Estimates, from a fitted model

# ML-estimated atomic volume [Å³]; ML-estimated thermal conductivity [W/(m K)]; ML-estimated formation enthalpy per atom [eV/at.]; ML-estimated bulk modulus [GPa]
ZrTiWN (zirconium titanium tungsten nitride): 14.34 21.3 -0.9 207
TiCo2TeF12: 13.94 1.05 -2.5 22.9
BaSb2F12: 15.03 1.37 -2.8 22.0
Ce0.72Nd0.28O1.9 (cerium neodymium oxide): 13.84 6.2 -3.8 179
ZnAs3H12BrO13: 10.76 1.22 -1.2 31.8
BaGa2Bi2O7: 16.97 1.51 -2.0 63
GaH6FO4: 8.63 2.26 -1.4 33.7
lutetium sesquitelluride: 32.6 1.87 -1.5 39.4
Na1.85Ag0.15IrO3 (sodium silver iridium oxide): 11.75 3.00 -1.4 96
Ba0.76Mn0.24ZrO3: 14.24 2.32 -3.5 145
Ta-Ti-Bi compound TaTiBi: 20.5 6.1 -0.23 99
Ta3SiS6: 18.45 3.51 -1.1 93
Ag0.2Na1.8Mn3O7 (silver sodium manganese oxide): 11.51 3.91 -1.9 100
Ni5B3O9F: 9.37 5.2 -1.9 155
N3Pt: 11.94 37.6 0.63 80
CsFeBAs3O11: 14.33 3.00 -1.8 56
Bi2PbSe5 (bismuth lead selenide): 28.0 0.82 -0.32 44.5
NaLa(CN2)2: 13.96 3.39 -0.74 69
LiRbCr1.88Mo0.12O7: 15.72 1.39 -1.9 22.5
AlH7Ga2SCl4: 18.07 1.40 -0.68 9.9
NiP3.8As0.2H26C4N4O16: 8.60 1.49 -1.1 23.6
BaInBiO4 (barium indium bismuth oxide): 16.20 1.53 -2.0 85
Si3(IrO3)4: 10.63 14.2 -1.7 199
Sc5Cr18O28: 10.57 4.22 -2.5 163